Estimates for ideal, clean interfaces

compound, functional, remark, ideal work of separation [J m-2]
I4/mmm tin(IV) fluoride (001) deposited on P-4m2 AlInAs2(100) [zincblende (110)], surrogate r²SCAN+rVV10, -, 0.93
P63/mmc Ti2AlN(0001) deposited on P3221 silica(10-10), surrogate r²SCAN+rVV10, this method failed a lab check: work of separation, 3.91
Pnma titanium monosilicide (110) deposited on Fm-3m cesium hexachloroplatinate (100), surrogate r²SCAN+rVV10, this method failed a lab check: work of separation, 0.47
P4/mmm PdHg(101) deposited on I4/mcm dicobalt boride (101), surrogate r²SCAN+rVV10, -, 2.81
I4/mmm lithium cyanamide (100) deposited on Fm-3m lead selenide (111), surrogate r²SCAN+rVV10, -, 0.24
I-4 Cu2ZnSnSe4(100) on F-43m AlAs(100), surrogate r²SCAN+rVV10, -, 2.25
P-3m1 PtSe2(0001) on R-3m Sb(01-15), surrogate r²SCAN+rVV10, -, 0.28
Pm-3m scandium trialuminide (100) deposited on Pmmn Cu3Al(021), surrogate r²SCAN+rVV10, -, 2.71
P42/mnm chromium dioxide (100) deposited on Pm-3m NdZn(110), surrogate r²SCAN+rVV10, -, 3.21
Immm CsS(010) deposited on Fm-3m lithium sulfide (111), surrogate r²SCAN+rVV10, -, 0.26
Pm-3m TbHg(110) deposited on P2/c indium niobate (010), surrogate r²SCAN+rVV10, this method failed a lab check: work of separation, 2.36
Pnma Ru2Si(010) deposited on P4/mbm Nb3B2(110), surrogate r²SCAN+rVV10, -, 5.13
Pm-3m TmTl(100) on P63/mmc Ru(0001), surrogate r²SCAN+rVV10, -, 3.82
I4/mmm Mn2Au(103) deposited on Pm-3m AuZn(100), surrogate r²SCAN+rVV10, -, 2.47
Cmcm dysprosium chloride (001) deposited on Pmn21 AgCu2PS4(010), surrogate r²SCAN+rVV10, -, 0.24
Pnma titanium monoboride (101) deposited on R-3m KYS2(10-14), surrogate r²SCAN+rVV10, this method failed a lab check: work of separation, 1.38